These calculated values have been blurred a little, so none is exact

{"formula": "HfZrO4", "sg": "Pc", "case": "nearest-neighbour pair of a single La atom replacing Hf and one Sr atom in place of a host Hf atom, an ordered alloy", "xc": "approximate HSE06", "remark": "the host may rearrange around La_Hf–Sr_Hf(-1)", "0/-1 level, VBM-referenced [eV]": 0.94}